Sr₅Ni₃ (No. 2) / ML-DFT-r2SCAN / minimum plasma energy ħω_p 1.5 eV
WCrCo2 (P4/mmm) / ML-DFT-r2SCAN / minimum plasma energy ħω_p 4.8 eV
Y₅CoNi₄ (No. 12) / ML-DFT-r2SCAN / minimum plasma energy ħω_p 1.8 eV
ordered Ca₁.₅Sr₁.₅Ag₂ (No. 38) / ML-DFT-r2SCAN / minimum plasma energy ħω_p 2.9 eV
LaPt₄In (No. 65) / ML-DFT-r2SCAN / minimum plasma energy ħω_p 3.6 eV
YCu₃ (No. 59) / ML-DFT-r2SCAN / minimum plasma energy ħω_p 3.5 eV
YNb₂Ru₅B₂ (No. 65) / ML-DFT-r2SCAN / minimum plasma energy ħω_p 2.3 eV
ZrTiOs (No. 129) / ML-DFT-r2SCAN / minimum plasma energy ħω_p 3.3 eV